Learned estimates of DFT results for real and hypothetical materials (not first-principles results).

## orthorhombic ScAlN2 (Pmc21), Se_N
ML-r2SCAN with HSE06 band edges results
remark: further charges may be stable
(+1/0) thermodynamic transition level above the valence band edge: 3.52 eV

## Zn2SiO4 phase II, Cl_O
ML-r2SCAN with HSE06 band edges results
remark: further charges may be stable
(+1/0) thermodynamic transition level above the valence band edge: 4.73 eV

## MgCO3 (R-3c), S on O's site
ML-HSE06 results
remark: further charges may be stable
(+1/0) thermodynamic transition level above the valence band edge: 1.56 eV

## orthorhombic Sr2SnS4 (Ama2), Fe_Sn
ML-r2SCAN+rVV10 with HSE06 band edges results
remark: further charges may be stable
(+1/0) thermodynamic transition level above the valence band edge: 0.90 eV

## rhombohedral GaAlO3 (R32), N_O
ML-r2SCAN with HSE06 band edges results
remark: further charges may be stable
(+1/0) thermodynamic transition level above the valence band edge: 1.49 eV

## orthorhombic Ba2Bi2O7 (Imma), La_Ba
ML-HSE06 results
remark: further charges may be stable
(+1/0) thermodynamic transition level above the valence band edge: 1.43 eV

## Cu2ZnSiSe4 (Pmn21), Mg on Cu's site
ML-HSE06 results
remark: further charges may be stable
(+1/0) thermodynamic transition level above the valence band edge: 1.69 eV

## monoclinic ZnZrNb2O8 (P2), Cr_Zn
ML-HSE06 results
remark: further charges may be stable
(+1/0) thermodynamic transition level above the valence band edge: 3.69 eV